Machine-learning estimates for materials that may not exist (not first-principles results)

Within ML-r2SCAN, Li₄USe₄ (C2/m) is found to have a separation of the two highest valence bands in the VBM spin channel of 0.21 eV. Cu₅Sc₂O₂(PO₄)₄ (C2) was studied in ML-r2SCAN+U, where its separation of the two highest valence bands in the VBM spin channel equals 0.03 eV. Within ML-r2SCAN+U, OsVP₂O₇ (P2₁/c) is found to have a separation of the two highest valence bands in the VBM spin channel of 0.00 eV. Within ML-r2SCAN, ZnMo₂O₅ (Cc) is found to have a separation of the two highest valence bands in the VBM spin channel of 0.03 eV. Within ML-r2SCAN+U, CdCo2F6 (P-31m) is found to have a separation of the two highest valence bands in the VBM spin channel of 0.01 eV. Ca₃V₂Si₃O₁₂ (P-1) was studied in ML-r2SCAN+U, where its separation of the two highest valence bands in the VBM spin channel equals 0.01 eV. Mn₂ZrGe₄O₁₂ (P4/nbm) was studied in ML-r2SCAN+U, where its separation of the two highest valence bands in the VBM spin channel equals 0.00 eV. Ra₂NiUO₆ (C2/c) was studied in ML-r2SCAN+U, where its separation of the two highest valence bands in the VBM spin channel equals 0.04 eV. Within ML-r2SCAN+rVV10, RbEu₂Br₅ (P2₁/c) is found to have a separation of the two highest valence bands in the VBM spin channel of 0.00 eV. K₁₀Fe₅Ge₂Bi₃O₂₀ (Cm) was studied in ML-r2SCAN+U, where its separation of the two highest valence bands in the VBM spin channel equals 0.48 eV. Mo₃SeS₂O₁₂ (I-4) was studied in ML-r2SCAN+U, where its separation of the two highest valence bands in the VBM spin channel equals 0.02 eV. Within ML-r2SCAN, Cs₄Np₃Ac₄O₁₇ (C2/m) is found to have a separation of the two highest valence bands in the VBM spin channel of 0.46 eV.